Estimates from a network trained on simulations.

Crystal & Space group & Case & Theory & Remark & Result \\
\hline
amorphous SiO2/HfO2 with an oxide layer of 75% Gd and 25% Dy & - & - & ML-DFT-r2SCAN & a learned potential made the glass; this method failed a lab check; the HfO2 is largely crystalline & threshold shift -0.43 V \\
interface of InAs with In0.3125Al0.5Ga0.1875As, (001) orientation, at the in-plane lattice constant of InP & - & - & ML-HSE06 + spin-orbit coupling & this method failed a lab check & electron barrier from the first layer into the second 0.7 eV \\
film of Ta2O5(110) on Zn2PN3(100), lattice match 2 & - & - & ML-r2SCAN+rVV10 with HSE06 band edges & - & valence offset (film less substrate) -1.5 eV \\
LuK3Si3O9 & Pmn21 & - & ML-HSE06, on the structure from r2SCAN & - & electronic permittivity in HSE06 2.5 \\
Sc5NbN6 (scandium niobium nitride) & C2/m & pair of Sc_Nb and Nb_Sc antisite defects, charge: 0 & ML-DFT-r2SCAN & - & energy to exchange two nearby atoms -0.2 eV \\
RhReSi (rhodium rhenium silicide) & P-62m & (10-10)-oriented surface & ML-DFT-r2SCAN & - & surface energy 2.4 J/m2 \\
La3Co8Ga3 & C2/m & - & ML-DFT-r2SCAN & - & predicted band gap 0.0 eV \\
a-Sc19Sb7Te54Se20 & - & - & ML-r2SCAN with HSE06's shift & a learned potential made the glass; this method failed a lab check & predicted Tauc gap 0.9 eV \\
CoNiSn & Pnma & (210) surface & ML-RPBE & - & adsorption energy of O by RPBE 0.3 eV \\
amorphous Ta83Ge12Ti5 oxide & - & - & ML-r2SCAN+rVV10 & a learned potential made the glass & formation energy -2.9 eV/atom \\
amorphous 48.8ZrO2·22Al2O3·18.3HfO2·11SiO2 & - & - & ML-r2SCAN with HSE06's shift & a learned potential made the glass; this method failed a lab check & predicted Tauc gap 5.4 eV \\
sodium yttrium oxide & P21/c & (10-1)-oriented surface & ML-DFT-r2SCAN & - & ionization energy 4.6 eV \\
intermetallic Mg3RhAu & P4/mmm & - & ML-DFT-r2SCAN & - & shear modulus 42 GPa \\
LiInNiRu3 & C2 & - & ML-DFT-HSE06 & - & predicted band gap 0.0 eV \\
Cu3NbSe4(110)/AuSn4(110) & - & - & ML-r2SCAN+rVV10 & this method failed a lab check & work of separation 0.8 J/m² \\
Cs4CdTe3 (cesium cadmium telluride) & P-3 & - & ML-r2SCAN+rVV10 & - & predicted band gap 2.0 eV \\
BiOI monolayer/Ta(110) & - & - & ML-r2SCAN+rVV10 with HSE06 band edges & this method failed a lab check & electron barrier -0.6 eV \\
CoInO3 & P63/mmc & (11-23) surface, from the bulk band edges & ML-r2SCAN+U & - & ionization energy 6.5 eV \\
Ti3AlC(110) on top of PoO2(110) & - & - & ML-r2SCAN+rVV10 with HSE06 band edges & this method failed a lab check & electron barrier 0.0 eV \\
SnTaO4 (tin tantalum oxide) & C2 & (101)-oriented surface, from the bulk band edges & ML-DFT-HSE06 & - & ionization energy 6.9 eV \\
Tc3Pt deposited on a-Al2O3 & - & - & ML-DFT-r2SCAN & a learned potential made the glass; this method failed a lab check & effective work function 4.5 eV \\
Na6AuO8 & Immm & (011) surface & ML-DFT-r2SCAN & - & surface energy 0.4 J/m2 \\
Rh2IrAl3 & P4/mmm & - & ML-DFT-r2SCAN & - & energy of formation -1.1 eV/atom \\
Pm-3m LuMg(100) on R3m GeTe(11-20) & - & - & ML-r2SCAN+rVV10 with HSE06 band edges & this method failed a lab check & electron barrier 0.5 eV \\